Machine-learning estimates, not calculations

When tetragonal YB4(001) with a cubic TaC(100) overlayer is calculated with estimated r²SCAN+rVV10, the W_sep is 2.3 J/m^2.

We ran estimated r²SCAN+rVV10 on Pm-3m ZrRu(110) on R-3c Ti2O3(11-20) and found that its W_sep is 3.1 J/m^2.

We ran estimated r²SCAN+rVV10 on diamond-structured C(111) with a Sc(0001) overlayer (remark: this method failed its lab check) and found that its W_sep is 3 J/m^2.

When trigonal TiS2(0001) with an orthorhombic ScAlN2(100) [wurtzite (11-20)] overlayer is calculated with estimated r²SCAN+rVV10, the W_sep is 1 J/m^2.

We ran estimated r²SCAN+rVV10 on hexagonal Pt2Ge(10-11) with an orthorhombic V2C(111) overlayer and found that its W_sep is 4.3 J/m^2.

When monoclinic Pd7Se2(10-1) with a W(110) [Im-3m] overlayer is calculated with estimated r²SCAN+rVV10, the W_sep is 4.3 J/m^2.

We ran estimated r²SCAN+rVV10 on Ce(111) on BaSO4(100) (baryte structure) (remark: this method failed a lab check: a work of adhesion's change between two substrates) and found that its W_sep is 1 J/m^2.

We ran estimated r²SCAN+rVV10 on hexagonal K3Sb(10-10) with a cubic AcH2(110) overlayer (remark: this method failed a lab check: work of separation) and found that its W_sep is 0.5 J/m^2.

We ran estimated r²SCAN+rVV10 on orthorhombic Bi2SiO5(100) with a cubic ThN(100) overlayer (remark: this method failed a lab check: work of separation) and found that its W_sep is 3.6 J/m^2.

We ran estimated r²SCAN+rVV10 on orthorhombic Ru5Si3(100) with a hexagonal Co(10-10) overlayer and found that its W_sep is 4.5 J/m^2.

We ran estimated r²SCAN+rVV10 on Cmcm NiB(010) on P4/mbm V3B2(100) and found that its W_sep is 5 J/m^2.

We ran estimated r²SCAN+rVV10 on tetragonal TaAs(103) with a tetragonal Co2B(101) overlayer and found that its W_sep is 2.8 J/m^2.

When Fm-3m Al(111) on Pnma SrTa2O6(101) is calculated with estimated r²SCAN+rVV10 (remark: this method failed a lab check: work of separation), the W_sep is 0.8 J/m^2.

When P-3m1 Ge2Sb2Te5(0001) on P63/mmc WSe2(0001) is calculated with estimated r²SCAN+rVV10, the W_sep is 0.3 J/m^2.

When monoclinic MgGeO3(110) with a hexagonal Pt2Ge(10-10) overlayer is calculated with estimated r²SCAN+rVV10 (remark: this method failed a lab check: work of separation), the W_sep is 0.9 J/m^2.

We ran estimated r²SCAN+rVV10 on tetragonal PbF4(001) with a hexagonal Hf2S(0001) overlayer (remark: this method failed a lab check: work of separation) and found that its W_sep is 8.9 J/m^2.